These calculated values have been blurred a little, so none is exact

Formula	Space group	Case	Theory	Remark	Result
ordered Hf₀.₅Zr₀.₅O₂	Pc, no. 7	Ga(Hf)–Ta(Hf) complex, ordered arrangement of the alloy atoms	approximate HSE06 hybrid DFT	-	binding energy (positive if they attract) (Ga_Hf(-1) + Ta_Hf(+1) → Ga_Hf–Ta_Hf(0)) 0.74 eV
quartz (silica)	P3₂21, no. 154	Fᵢ–Fᵢ complex	approximate HSE06 hybrid DFT	the host may rearrange around F_i–F_i(0); F_i can rearrange into a lower defect	binding energy (positive if they attract) (between neutral defects) 2.31 eV
monoclinic hafnium oxide	-	W(Hf)–Oᵢ complex	approximate HSE06 hybrid DFT	W_Hf–O_i(-2) is lower with its parts further apart	binding energy (positive if they attract) (W_Hf(0) + O_i(-2) → W_Hf–O_i(-2)) -0.33 eV
GaAs (gallium arsenide)	-	As(Ga)–In(Ga) complex	approximate HSE06 hybrid DFT	-	binding energy (positive if they attract) (Fermi level at the valence band's top) 0.61 eV
α-Al2O3	R-3c	Ge on Al's site next to interstitial O	approximate HSE06 hybrid DFT	-	binding energy (positive if they attract) (Ge_Al(+1) + O_i(-2) → Ge_Al–O_i(-1)) 1 eV
4H-silicon carbide	-	Ti(Si)–Cᵢ complex	approximate HSE06 hybrid DFT	-	binding energy (positive if they attract) (between neutral defects) 1.56 eV
monoclinic zirconia	P2₁/c, no. 14	La(Zr)–V(O) complex	approximate HSE06 hybrid DFT	-	binding energy (positive if they attract) (La_Zr(-1) + v_O(-1) → La_Zr–v_O(-2)) 0.27 eV
ZnO (zinc oxide)	-	Na(Zn)–V(Zn) complex	approximate HSE06 hybrid DFT	the host may rearrange around Na_Zn–v_Zn(0); a level of Na_Zn may be missing	binding energy (positive if they attract) (Na_Zn(-1) + v_Zn(+1) → Na_Zn–v_Zn(0)) 0.97 eV
wurtzite GaN	P63mc	Ge on Ga's site next to interstitial F	approximate HSE06 hybrid DFT	F_i can rearrange into a lower defect	binding energy (positive if they attract) (Ge_Ga(+1) + F_i(+1) → Ge_Ga–F_i(+2)) -0.4 eV
AlN (aluminum nitride)	-	O(N)–Zn(Al) complex	approximate HSE06 hybrid DFT	-	binding energy (positive if they attract) (O_N(+1) + Zn_Al(0) → O_N–Zn_Al(+1)) 0.47 eV